Machine-learning estimates, not calculations

compound & theory & remark & work of separation [J/m²] \\
\hline
Im-3m Cr(100) on P6/mmm NdGa2(10-12) & ML-estimated r²SCAN+rVV10 & - & 2.8 \\
tetragonal Nb4N5(001)/orthorhombic Ag2BaSnS4(001) stack & ML-estimated r²SCAN+rVV10 & this method failed a lab check: work of separation & 1 \\
orthorhombic Nb5B6(010)/β-Ta2N(10-10) stack & ML-estimated r²SCAN+rVV10 & - & 4.3 \\
Pm-3m Ni3Si(100) on Fm-3m LuS(100) & ML-estimated r²SCAN+rVV10 & - & 2.9 \\